# Predictions of a model fitted to DFT for real and hypothetical materials (not calculations)

formula, space group, case, theory, remark, result
junction between Hg₀.₁₈₇₅Zn₀.₈₁₂₅S₀.₃₇₅Te₀.₆₂₅ and InP on InP(001), -, -, ML-HSE06 + SOC, this method failed a lab check, VBO (Hg₀.₁₈₇₅Zn₀.₈₁₂₅S₀.₃₇₅Te₀.₆₂₅ relative to InP) 0.31 eV
Ca₃YAs₃ (calcium yttrium arsenide), P2₁3, As-on-Ca antisite, ML-HSE06 hybrid DFT, further charges may be stable, (0/+) charge transition level above the VBM 0.57 eV
Ga₀.₉Dy₀.₁O₁.₅–ML MoS₂ interface, -, -, ML-r2SCAN with hybrid band edges, a learned potential made the glass; this method failed a lab check; 4f levels left out, conduction band discontinuity (barrier for electrons) 0.56 eV
a-GeSiSe (atomic ratio Ge:Si:Se = 42:8:50), -, -, ML-r2SCAN+D3, a learned potential made the glass, formation energy per atom (ΔEf) -0.15 eV atom⁻¹
Ag₂MgGeTe₃Se, Cm, "missing Te atom, growth conditions most conducive to defect formation", ML-r2SCAN+rVV10 with HSE06 band edges, further charges may be stable, E_form (EF at midgap) 1.79 eV
Mo (110) deposited on tetragonal zirconia-structured ZrO₂ (001), -, -, ML-r2SCAN+rVV10, this method failed a lab check, work of separation W_sep 2.17 J m-2
InWN₃ (indium tungsten nitride), R3m, (101̄1) surface, ML-r2SCAN meta-GGA, -, E_ads(H) from r2SCAN -1.17 eV
BaSr7Y4Ga4S20, P-1, Sr on Ga's site, ML-r2SCAN with HSE06 band edges, further charges may be stable, (0/+) charge transition level above the VBM 0.73 eV
Mg-Au-In compound Mg₃AuIn₃, C2/m, (112̄) surface, ML-r2SCAN meta-GGA, -, γ_surf 0.59 J m-2
YZr₂CrCo₂B₂, P6̄m2, -, ML-r2SCAN meta-GGA, -, estimated bandgap 0.00 eV
RbBa₂BiO₅ (rubidium barium bismuth oxide), Immm, -, ML-r2SCAN meta-GGA, -, hole effective mass 3.7 mₑ
Co-Ni-Al-Pd compound Co₃NiAlPd₃, Cmc2₁, (110) surface, ML-RPBE, -, Ead of O using RPBE 0.07 eV
LaRh₂CoO₆ (lanthanum rhodium cobalt oxide), R3, -, ML-r2SCAN+U and HSE06, -, high-frequency dielectric constant 7.53
La-Mg-Ga-Al compound LaMgGa₂Al, I4̄m2, -, ML-r2SCAN meta-GGA, -, formation enthalpy -0.54 eV atom⁻¹
Ba/InGaAs₂ (110) Schottky contact, -, -, ML-r2SCAN meta-GGA, -, interface energy -2.33 J m-2
B12H10Dy2O16, P-1, -, ML-r2SCAN+rVV10, 4f levels left out, estimated bandgap 5.87 eV